Approximate values from a learned model.

ML-r2SCAN+rVV10 with HSE06 band edges run on SrP(10-10)/SnO2(100) interface finished: band offset VBM(film) − VBM(substrate) = 3.13 eV
ML-DFT (r2SCAN) run on body-centered cubic Nb, Ti in dilute solid solution finished: ΔH_sol (elemental solute reference) = 0.20 eV